Output of a DFT surrogate for known or invented materials (not first-principles results)

Calculations on Ag3TaTe4 (P-43m) with ML-GW (G0W0 from r2SCAN) yield a predicted min. direct gap (incl. SOC) of 2.6 eV.
Calculations on Cs2AcBiSe4 (P2/m) with ML-hybrid DFT (HSE06) yield a predicted min. direct gap (incl. SOC) of 1.9 eV.
Calculations on Pb2I3Cl (C2/m) with ML-r2SCAN+rVV10 yield a predicted min. direct gap (incl. SOC) of 2.1 eV.
With ML-DFT (r2SCAN), we obtain for ClO5Rb3 (Cmcm) a predicted min. direct gap (incl. SOC) of 3.5 eV.
Calculations on Bi2O15Se3TeZnZr (P1) with ML-hybrid DFT (HSE06) yield a predicted min. direct gap (incl. SOC) of 4.0 eV.
Calculations on C14H18Cl2Ru2Ir (P21/c) with ML-hybrid DFT (HSE06) yield a predicted min. direct gap (incl. SOC) of 2.3 eV.
Calculations on Cs7Pa2GaCl18 (P21) with ML-hybrid DFT (HSE06) yield a predicted min. direct gap (incl. SOC) of 2.8 eV.
With ML-r2SCAN+rVV10, we obtain for Ra2PoS (P4/nmm) a predicted min. direct gap (incl. SOC) of 1.4 eV.
With ML-DFT (r2SCAN), we obtain for CsCu3TiS4 (P21/m) a predicted min. direct gap (incl. SOC) of 1.8 eV.
Calculations on Ce3N2P2 (R-3m) with ML-DFT (r2SCAN) yield a predicted min. direct gap (incl. SOC) of 0.6 eV.
With ML-hybrid DFT (HSE06), we obtain for AsCa4HfI7 (Imm2) a predicted min. direct gap (incl. SOC) of 1.1 eV.
Calculations on Ge3Hg3Na6S4Se12V2 (C2/c) with ML-hybrid DFT (HSE06) yield a predicted min. direct gap (incl. SOC) of 2.1 eV.
Calculations on Na3AuTe2 (R-3c) with ML-hybrid DFT (HSE06) yield a predicted min. direct gap (incl. SOC) of 2.8 eV.
With ML-r2SCAN+rVV10, we obtain for MgSb2Se4 (C2/m) a predicted min. direct gap (incl. SOC) of 1.2 eV.
With ML-DFT (r2SCAN), we obtain for LiRhP2 (Cc) a predicted min. direct gap (incl. SOC) of 0.9 eV.
Calculations on Ge2LaNbO8 (P-3m1) with ML-hybrid DFT (HSE06) yield a predicted min. direct gap (incl. SOC) of 4.6 eV.
Calculations on C4Na4ILiO5 (P21/c) with ML-r2SCAN+rVV10 yield a predicted min. direct gap (incl. SOC) of 3.9 eV.
Calculations on Sr3BeBi2O7 (R3m) with ML-DFT (r2SCAN) yield a predicted min. direct gap (incl. SOC) of 2.4 eV.
Calculations on AgBiSnSe3 (P21/m) with ML-r2SCAN+rVV10 yield a predicted min. direct gap (incl. SOC) of 0.7 eV.
Calculations on Ag2PbSnBr6 (P-4) with ML-hybrid DFT (HSE06) yield a predicted min. direct gap (incl. SOC) of 2.7 eV.
Calculations on Ca6Li3N16Re3Si2 (Pmn2_1) with ML-hybrid DFT (HSE06) yield a predicted min. direct gap (incl. SOC) of 2.5 eV.
Calculations on BH4Li2S2Y (P3) with ML-DFT (r2SCAN) yield a predicted min. direct gap (incl. SOC) of 3.6 eV.
With ML-hybrid DFT (HSE06), we obtain for NbS4Y (C2/c) a predicted min. direct gap (incl. SOC) of 2.0 eV.
Calculations on F5KTh (P2_1/c) with ML-DFT (r2SCAN) yield a predicted min. direct gap (incl. SOC) of 7.4 eV.